Neural-network predictions for known or invented materials

Calculations on the (010) surface of Al2BiLaO6 in Cmc2_1, No. 36 with ML-DFT (r2SCAN) yield a mean in-plane tensile surface stress of 0.7 N/m.
With ML-DFT (r2SCAN), we obtain for the (11-20) surface of Pt4YB in P6/mmm, No. 191 a mean in-plane tensile surface stress of 2.0 N/m.